Calculated results with some random noise added

monoclinic HfO2 (P21/c), substitutional Sn on the Hf sublattice next to a Sn_Hf substitution
functional: approximate HSE06
remark: some electrons of Sn_Hf–Sn_Hf(-4) may be the host's own; the host may rearrange around Sn_Hf–Sn_Hf(-4)
thermodynamic -2/-4 level above the valence band: 4.37 eV